Approximate values: calculated results with some random noise added.

The entry for Mo0.25W0.75S2 on WTeS records the approximate r²SCAN+rVV10 with HSE06 band edges electron barrier from WTeS into Mo0.25W0.75S2 as 0.19 eV.
Approximate r²SCAN+rVV10 with HSE06 band edges predicts the electron barrier from InOBr into LaOCl for the 2D heterostructure LaOCl/InOBr to be 2.34 eV.
Note that the approximate r²SCAN+rVV10 with HSE06 band edges electron barrier from CdI2 into In2Se3-tet for the 2D heterostructure In2Se3-tet/CdI2 is about -0.60 eV.
The table lists the approximate r²SCAN+rVV10 with HSE06 band edges electron barrier from HfSeS into ZrNCl for ZrNCl on HfSeS as about 0.2 eV.
Next is the 2D heterostructure ZrSe2/WS2, where approximate r²SCAN+rVV10 with HSE06 band edges puts the electron barrier from WS2 into ZrSe2 at -0.7 eV.
Our approximate r²SCAN+rVV10 with HSE06 band edges estimate of the electron barrier from ZrNCl into WSi2N4 for WSi2N4 on ZrNCl is about 1.52 eV.
Within the approximate r²SCAN+rVV10 with HSE06 band edges approximation, the electron barrier from MoS2 into InSe for the 2D heterostructure InSe/MoS2 takes the value about 0.0 eV.
In this work, the electron barrier from In2Se3-down into PbFI for PbFI on In2Se3-down at the approximate r²SCAN+rVV10 with HSE06 band edges level is -0.19 eV.
[approximate r²SCAN+rVV10 with HSE06 band edges] The electron barrier from SnS into PtSeS for PtSeS on SnS is -0.84 eV.
The table lists the approximate r²SCAN+rVV10 with HSE06 band edges electron barrier from MoSeTe into Mo0.75W0.25Se2 for the 2D heterostructure MoxW1−xSe2 (x = 0.75)/MoSeTe as -1.08 eV.
Q: What is the approximate r²SCAN+rVV10 with HSE06 band edges electron barrier from Sb2Te2Se into CdCl2 for CdCl2 on Sb2Te2Se? A: about 0.53 eV.
Modelling PtSeS on MoSeTe with approximate r²SCAN+rVV10 with HSE06 band edges, one finds that the electron barrier from MoSeTe into PtSeS is -0.7 eV.
The approximate r²SCAN+rVV10 with HSE06 band edges number for the electron barrier from WTe2 into GaS of the 2D heterostructure GaS/WTe2 is 0.0 eV.
Result for the 2D heterostructure CdCl2/HfS2, approximate r²SCAN+rVV10 with HSE06 band edges level, electron barrier from HfS2 into CdCl2: about 1.55 eV.
Based on approximate r²SCAN+rVV10 with HSE06 band edges, the electron barrier from WSi2N4 into PtTeSe for the 2D heterostructure PtTeSe/WSi2N4 is estimated at -1.4 eV.
